Neural-network predictions for real and hypothetical materials (not simulated directly).

ML-r²SCAN run on amorphous Ti55Al23Hf22 oxide (remark: a learned potential made the glass) finished: static dielectric constant ε0 = 21.2
ML-r²SCAN run on melt-quenched amorphous (Al2O3)0.481(SiO2)0.311(MgO)0.207 (remark: a learned potential made the glass) finished: static dielectric constant ε0 = 7.6
ML-r²SCAN run on amorphous In19Sb81 (remark: a learned potential made the glass) finished: static dielectric constant ε0 = 34.4
ML-r²SCAN run on amorphous Zr63Nb37 oxide (remark: a learned potential made the glass) finished: static dielectric constant ε0 = 23.8
ML-r²SCAN run on melt-quenched amorphous B2O3–Y2O3–Al2O3 (75 mol% B2O3, 16 mol% Y2O3, 9 mol% Al2O3) (remark: a learned potential made the glass) finished: static dielectric constant ε0 = 6.42
ML-r²SCAN run on melt-quenched amorphous B0.6Mg0.22Si0.18O0.74N0.49 (remark: a learned potential made the glass) finished: static dielectric constant ε0 = 6.06
ML-r²SCAN run on amorphous Mo79Hf21 oxide (remark: a learned potential made the glass) finished: static dielectric constant ε0 = 12.5
ML-r²SCAN run on amorphous Si12Ba8As2S78 (remark: a learned potential made the glass) finished: static dielectric constant ε0 = 6.70
ML-r²SCAN run on melt-quenched amorphous Zr41W16S43 (at.%) (remark: a learned potential made the glass) finished: static dielectric constant ε0 = 20.3
ML-r²SCAN run on melt-quenched amorphous Ga29Ge30Se24S17 (at.%) (remark: a learned potential made the glass) finished: static dielectric constant ε0 = 16.0
ML-r²SCAN run on melt-quenched amorphous (TiO2)0.674(HfO2)0.221(Al2O3)0.105 (remark: a learned potential made the glass) finished: static dielectric constant ε0 = 22.6
ML-r²SCAN run on a-B0.72Y0.14Zr0.11Sr0.03OxNy (N/(N+O) = 0.38) (remark: a learned potential made the glass) finished: static dielectric constant ε0 = 9.3
ML-r²SCAN run on melt-quenched amorphous Sb13P49Se38 (at.%) (remark: a learned potential made the glass) finished: static dielectric constant ε0 = 15.7
ML-r²SCAN run on melt-quenched amorphous In20Ge51Se29 (at.%) (remark: a learned potential made the glass) finished: static dielectric constant ε0 = 26.2
ML-r²SCAN run on melt-quenched amorphous Mo27Sn14Sb14Te45 (at.%) (remark: a learned potential made the glass) finished: static dielectric constant ε0 = 26.8
ML-r²SCAN run on melt-quenched amorphous Si0.58Y0.28Al0.14O1.19N0.4 (remark: a learned potential made the glass) finished: static dielectric constant ε0 = 9.8
ML-r²SCAN run on amorphous Se29Sn23Te48 (remark: a learned potential made the glass) finished: static dielectric constant ε0 = 28.4
ML-r²SCAN run on amorphous As30S44Te26 (remark: a learned potential made the glass) finished: static dielectric constant ε0 = 14.5
ML-r²SCAN run on melt-quenched amorphous Ga13Ge29Te58 (at.%) (remark: a learned potential made the glass) finished: static dielectric constant ε0 = 23.2
ML-r²SCAN run on melt-quenched amorphous (Nb2O5)0.575(ZrO2)0.22(GeO2)0.205 (remark: a learned potential made the glass) finished: static dielectric constant ε0 = 20.0
ML-r²SCAN run on amorphous ZrO2-Lu2O3-P2O5 (21.6 mol% Lu2O3 and 13.5 mol% P2O5, balance ZrO2) (remark: a learned potential made the glass) finished: static dielectric constant ε0 = 15.4
ML-r²SCAN run on melt-quenched amorphous (SiO2)0.85(CaO)0.15 (remark: a learned potential made the glass) finished: static dielectric constant ε0 = 5.13
ML-r²SCAN run on melt-quenched amorphous (Nb2O5)0.333(TiO2)0.507(HfO2)0.16 (remark: a learned potential made the glass) finished: static dielectric constant ε0 = 25.5
ML-r²SCAN run on amorphous SnO2-ZnO-In2O3-HfO2 (23.7 mol% ZnO, 11.8 mol% HfO2 and 7.5 mol% In2O3, balance SnO2) (remark: a learned potential made the glass) finished: static dielectric constant ε0 = 15.5
ML-r²SCAN run on melt-quenched amorphous (SnO2)0.743(Ga2O3)0.143(WO3)0.114 (remark: a learned potential made the glass) finished: static dielectric constant ε0 = 13.9
ML-r²SCAN run on amorphous Ge7Se71Ti22 (remark: a learned potential made the glass) finished: static dielectric constant ε0 = 13.8
ML-r²SCAN run on melt-quenched amorphous Ga62Se38 (at.%) (remark: a learned potential made the glass) finished: static dielectric constant ε0 = 16.9
ML-r²SCAN run on amorphous Hf52Zr21Al19Si8 oxynitride with 50% N (remark: a learned potential made the glass) finished: static dielectric constant ε0 = 21.6
ML-r²SCAN run on melt-quenched amorphous (SnO2)0.528(SiO2)0.348(In2O3)0.124 (remark: a learned potential made the glass) finished: static dielectric constant ε0 = 11.1
ML-r²SCAN run on melt-quenched amorphous Hf0.73Al0.11Si0.09Zr0.07O1.54N0.27 (remark: a learned potential made the glass) finished: static dielectric constant ε0 = 18.3
ML-r²SCAN run on melt-quenched amorphous C38Si28N21H13 (2.798 g/cm3) (remark: a learned potential made the glass) finished: static dielectric constant ε0 = 10.2
ML-r²SCAN run on melt-quenched amorphous Hf0.42Nb0.25Al0.23La0.1O0.94N0.68 (remark: a learned potential made the glass) finished: static dielectric constant ε0 = 22.4